A fitted model's guesses for known or invented materials (not calculations):

orthorhombic MgSiN₂ (space group #33) was studied in ML-DFT (r2SCAN), where its effective d_33 along the optimum direction equals 6.5 pC/N. Within ML-DFT (r2SCAN), hexagonal B₄CoZnN₂ (space group #187) is found to have a second-order elastic constant C13 of 63 GPa. Within ML-r²SCAN+U and HSE06, monoclinic In₂PdO₅ (space group #15) is found to have a band center of the strongest IR absorption of 545 cm^-1. orthorhombic AgTiZrS₄ (space group #74) was studied in ML-DFT (r2SCAN), where its longitudinal wave velocity equals 5.17 km s⁻¹. Within ML-r²SCAN + SOC, Na20Mg3Mn2Zn3Ni2Sn10 (space group C2/c) is found to have a conduction-band spin-splitting coefficient α of 0.0000 eV Å. Within ML-DFT (r2SCAN), Ba7SrSc7Ga7S22 (space group P3) is found to have a second-order elastic constant C33 of 89 GPa. Within ML-DFT (r2SCAN), tetragonal VFePd₉Au (space group #123) is found to have an unscreened plasma energy of the conduction electrons of 4.02 eV. ZrTa2TiIr4Os (space group P4/mmm) was studied in ML-DFT (r2SCAN), where its ρλ equals 9.2 ×10⁻¹⁶ Ω m². trigonal LiMgCoF₆ (space group #150) was studied in ML-DFT (r2SCAN), where its predicted minimum direct band gap equals 1.97 eV. orthorhombic Sc₃ReC₄ (space group #71) was studied in ML-DFT (r2SCAN), where its net magnetic moment μ equals 0.000 μ_B/atom. Pb2NiWO6 (space group Pnma) was studied in ML-DFT (r2SCAN), where its predicted volume deformation potential of the minimum direct band gap equals 2.37 eV. Within ML-DFT (r2SCAN), Yb2GdBi3O9 (space group Pm) is found to have a predicted band-gap deformation potential dE_g/d ln V of -0.74 eV.